ML-HSE06 predicts that a Sr-on-Rb substitution in H4MgRb2 (space group I4/mmm) (remark: further charges may be stable) has a (-/0) acceptor level above the valence band of 4.39 eV.
ML-HSE06 gives a C-on-P substitution in IrP3 (space group Im-3) (remark: further charges may be stable) a (-/0) acceptor level above the valence band of 0.00 eV.